Throughout this document, values are a machine-learned model's estimates of what the named functional would produce, not calculations or measurements. Some random noise has been added.

In ML-estimated r2SCAN, the interfacial work of separation (both surfaces relaxed, impurity retained by the one that binds it more strongly) associated with the Bi(0001)/MoSi2(101) (molybdenum disilicide structure) stack with H at a coverage of 1.08 ML between the layers (remark: not checked against measurements) is about 0.28 J/m².
Applied to TiN(001) on Ni2B(101) (CuAl2 structure) with Cl at 1/4 monolayer coverage where the two meet (remark: not checked against measurements), ML-estimated r2SCAN gives the relaxed separation work as about 0.7 J/m2.
Property: relaxed work of adhesion; system: Tl(0001) bonded to LiTaO3(10-10) (lithium niobate structure) with a sheet density of 1.1e15 O atoms per cm² in between (remark: this method failed a lab check: a work of adhesion's change between two substrates); ML-estimated r2SCAN+rVV10 value: 0.42 J/m².
For the CuPd(110)/IrO2(100) (rutile structure) stack with 5.9 atoms/nm² of F between the layers (remark: this method has passed no lab check, and failed one on pairs that react), we find the ML-estimated r2SCAN+rVV10 interfacial work of separation (both surfaces relaxed, impurity retained by the one that binds it more strongly) to be about 2.4 J/m².
Our ML-estimated r2SCAN estimate of the relaxed work of separation (impurity left on the energetically preferred surface) for a layer of Ce(111) on a substrate of TiSi2(111) (C54 structure) with B at a coverage of 1.14 ML sandwiched between them (remark: not checked against measurements) is 2.5 J/m².
Question: For the interface between RuAl(110) and TaB(111) (CrB structure) containing B impurities at 6.9e14 cm⁻² (remark: this method has passed no lab check, and failed one on pairs that react), what is the work of separation (relaxed, with the impurity staying on whichever surface gives the lower energy) in ML-estimated r2SCAN+rVV10? Answer: 4.4 J/m².
With ML-estimated r2SCAN, the relaxed separation work (lower of the values for leaving the impurity on the film or on the substrate) for K(110) bonded to Ti-ended Ti2AlN(0001) (211 MAX structure) with 2.6 atoms/nm² of Cr in between (remark: not checked against measurements) is about 0.7 J/m2.
If you need the relaxed work of separation (cost per unit area of detaching the film, with the impurity on the more favourable face) for a film of Ti(0001) on TeO2(101) (paratellurite structure) with F impurities at 4.6e14 cm⁻² at the interface (remark: not checked against measurements), ML-estimated r2SCAN gives about 4.5 J/m2.
Next is Ir(111) in contact with rutile-type OsO2(110) across an interface containing 1.2e15 atoms/cm² of Cl (remark: this method has passed no lab check, and failed one on pairs that react), where ML-estimated r2SCAN+rVV10 puts the interfacial work of separation at 2.1 J/m2.
The relaxed separation work for the W(110)-on-B-ended CuAl2-type Mo2B(001) interface carrying 13.1 atoms/nm² of Mn (remark: this method has passed no lab check, and failed one on pairs that react), according to ML-estimated r2SCAN+rVV10, is 6.2 J/m2.
Note on a film of Nb(110) on LiF(110) (rock salt structure) with 0.44 ML of F at the interface (remark: this method failed a lab check: a work of adhesion's change between two substrates): work of separation with ML-estimated r2SCAN+rVV10 is 0.7 J/m2.
The entry for Tl(0001) bonded to rock salt-type TiC(001) with a sheet density of 2.0e14 H atoms per cm² in between (remark: not checked against measurements) records the ML-estimated r2SCAN work of separation after relaxation as 0.69 J/m2.
The ML-estimated r2SCAN data give the interfacial work of separation for an interface holding 1/4 ML of N between Rh(111) and MgO(110) (rock salt structure) (remark: not checked against measurements) as about 1.1 J/m².
